Within ML-DFT (r2SCAN), BaIrN (P42/mmc) is found to have a minimum Drude plasma frequency over polarization directions of 1.6 eV.
Hf3Mg7Ti8N8 (I4/mmm) was studied in ML-DFT (r2SCAN), where its 400–700 nm absorption cross section per volume of a sphere in water in the small-particle limit equals 21 μm²/μm³.
K3SnH5 (P4/mbm) was studied in ML-r2SCAN + SOC, where its conduction band spin splitting parameter αc equals 0.000 eV Å.
RbNp(SO4)2 (P2_1/c, No. 14) was studied in ML-DFT (r2SCAN), where its electron m* (∥ c) equals 28 m₀.
BaTmIn3 (Pnma, No. 62) was studied in ML-DFT (r2SCAN), where its largest principal plasma frequency equals 3.0 eV.
Within ML-DFT (r2SCAN), Ca12Mg4Ga3SnAu6 (P3m1, No. 156) is found to have an Im ε_inter at ħω = 0.5 eV of 73.
Within ML-DFT (r2SCAN), the V_O^0 defect in Ba4La2Ni6O13 (Fmmm, No. 69) (O-rich) is found to have a formation energy of the unrelaxed defect of 4.0 eV.
Mo3W2Br6O9 (Cm, No. 8) (at 300 K) was studied in ML-r2SCAN+rVV10, where its frequency at which the normalised accumulated lattice thermal conductivity reaches 50% equals 53 cm-1.
Within ML-DFT (r2SCAN), Sc2NiAl4As2 (I4/mmm, No. 139) is found to have a volume of 17 Å^3/atom.
Within ML-DFT (r2SCAN), Ba5Al2P6 (P4_2/n, No. 86) (at 300 K) is found to have a volumetric heat capacity at constant volume of 1.3 MJ/(m³ K).
HfIr2Al3 (Pmc2_1, No. 26) was studied in ML-DFT (r2SCAN), where its Poisson coefficient equals 0.32.
Within ML-r2SCAN+rVV10, Hg3Zn4Se7 (P6_3, No. 173) (at 300 K) is found to have a coherence contribution to lattice thermal conductivity in percent of 22.